Estimated by a model fitted to DFT

AlAs(110)/Ca3GeO(121) / ML-estimated r2SCAN+rVV10 / interfacial work of separation: 1 J/m²
CrSBr(001)/ThS2(011) / ML-estimated r2SCAN+rVV10 / interfacial work of separation: 0.3 J/m²